Estimates for ideal, clean interfaces

ML-estimated r2SCAN+rVV10 run on anti-ThCr2Si2-type Gd2BiO2(001) covered by rock-salt HoS(100) finished: ideal work of separation = 2.06 J m⁻²
ML-estimated r2SCAN+rVV10 run on P21/m HfS3(001) on P42/mnm MgF2(101) finished: ideal work of separation = 0.24 J m⁻²